A fitted model's guesses for known or invented materials (not simulated directly):

crystal; symmetry; functional; states at the Fermi level [per eV per atom]
Ti4Co8Al3Ge; R-3m; ML-r²SCAN; 0.26